Estimates, from a fitted model

# ML-estimated work function φ [eV]; ML-estimated melting point T_m [K]
Hf0.25Ti0.75Se2: 5.5 1400
Ge0.8Sn0.2: 4.7 810
Nb0.284V0.632B2: 4.6 3000
Rh2PtS4: 5.3 1400
Ga2Co: 4.5 1100
CuS0.04Se1.96: 5.3 900
SiTeGa: 4.8 1100
Cu3Fe3Ce: 3.5 1200
Nb3.4Ge0.6: 4.2 2100
VN6: 5.3 460
NaGaSn3S8: 5.1 1000
La0.1Sr0.9B6: 2.9 2700
Li2.1As0.06Se0.94: 4.0 1500
CdSb2Te4: 5.0 820
InSe2: 5.1 1000
IrZn6CaTe2: 4.3 1300